Machine-learning estimates, not calculations

NbPd₃(001)/TaN(101̄0) (P6̄m2) / ML-predicted r²SCAN+rVV10 / separation work: 3.25 J/m2
YPt₃(100)/VN(100) / ML-predicted r²SCAN+rVV10 / separation work: 2.58 J/m2
TaB(001)/t-ZrO₂(100) / ML-predicted r²SCAN+rVV10 (remark: this method failed a lab check: work of separation) / separation work: 2.52 J/m2
Ti₂GaN(0001)/AlAs(111)B / ML-predicted r²SCAN+rVV10 (remark: this method failed a lab check: work of separation) / separation work: 3.56 J/m2
Nd(0001)/Cu₃Sn(021) / ML-predicted r²SCAN+rVV10 / separation work: 2.41 J/m2
Ba₃W₂O₉(011̄2)/CdSnAs₂(110) / ML-predicted r²SCAN+rVV10 / separation work: 0.54 J/m2
Im-3m V(100) on Pnma Nb2C(100) / ML-predicted r²SCAN+rVV10 / separation work: 4.73 J/m2
Fm-3m InTe(111) on Pm-3m ZrIr3(111) / ML-predicted r²SCAN+rVV10 / separation work: 2.48 J/m2
Pm-3m MgAg(111) on P6/mmm TiB2(0001) / ML-predicted r²SCAN+rVV10 / separation work: 3.24 J/m2
rock-salt NbN(100)/Be(0001) / ML-predicted r²SCAN+rVV10 / separation work: 2.12 J/m2
NiSi₂(111)/KBr(100) / ML-predicted r²SCAN+rVV10 (remark: this method failed a lab check: work of separation) / separation work: 0.32 J/m2
MgMoN₂(0001)/Na₃P(101̄0) / ML-predicted r²SCAN+rVV10 / separation work: 1.42 J/m2
AuI(001)/Ca₄Al₆O₁₃(100) / ML-predicted r²SCAN+rVV10 / separation work: 0.3 J/m2
P63/mmc C(0001) on P6/mmm LaGa2(0001) / ML-predicted r²SCAN+rVV10 / separation work: 1.46 J/m2
HfSi₂(010)/SrCO₃(101) / ML-predicted r²SCAN+rVV10 (remark: this method failed a lab check: work of separation) / separation work: 0.82 J/m2
P63/m Sr3GaN3(0001) on Cmcm AgCuS(001) / ML-predicted r²SCAN+rVV10 / separation work: 1.75 J/m2
PtAl(111)/TaAs(001) / ML-predicted r²SCAN+rVV10 / separation work: 4.43 J/m2
YTaO₄(1̄11)–Ce(111) interface / ML-predicted r²SCAN+rVV10 (remark: this method failed a lab check: a work of adhesion's change between two substrates) / ideal work of separation (W_sep): 1.63 J/m2
Cs(110)/Nb₃Ge(110) / ML-predicted r²SCAN+rVV10 / separation work: 1 J/m2
Nb₄O₅(100)/TiIr₃(110) / ML-predicted r²SCAN+rVV10 / separation work: 4.6 J/m2
monoclinic MoO₂(101̄)/BaAg₂(121) / ML-predicted r²SCAN+rVV10 / separation work: 1.35 J/m2
NbAs(101)/Ta₂Si(101) / ML-predicted r²SCAN+rVV10 / separation work: 3.24 J/m2
P6422 TaSi2(10-10) on F-43m InSb(100) / ML-predicted r²SCAN+rVV10 (remark: this method failed a lab check: work of separation) / separation work: 1.83 J/m2
ZrGeO₄(001)/K₂SnCl₆(100) / ML-predicted r²SCAN+rVV10 / separation work: 0.35 J/m2
P-62m Pt2Ge(10-11) on R-3c Ni3C(10-14) / ML-predicted r²SCAN+rVV10 / separation work: 3.95 J/m2
Pd₇Se₄(010)/CuInSe₂(101) / ML-predicted r²SCAN+rVV10 (remark: this method failed a lab check: work of separation) / separation work: 1.19 J/m2
I41md TaAs(101) on Cmcm CaSO4(001) / ML-predicted r²SCAN+rVV10 (remark: this method failed a lab check: work of separation) / separation work: 0.31 J/m2
Tc(0001)/BaCu₂Se₂(001) / ML-predicted r²SCAN+rVV10 (remark: this method failed a lab check: work of separation) / separation work: 2.68 J/m2
Sb(0001)/CaGeN₂(110) / ML-predicted r²SCAN+rVV10 (remark: this method failed a lab check: work of separation) / separation work: 0.48 J/m2
Pt(001) on NaCl(001) (rock salt structure) / ML-predicted r²SCAN+rVV10 (remark: this method failed a lab check: a work of adhesion's change between two substrates) / ideal work of separation (W_sep): 0.59 J/m2
P21/m PbTi3O7(101) on Fm-3m PbSe(111) / ML-predicted r²SCAN+rVV10 / separation work: 0.4 J/m2
V₃S(110)/TiSi₂(001) (Cmcm) / ML-predicted r²SCAN+rVV10 / separation work: 2.78 J/m2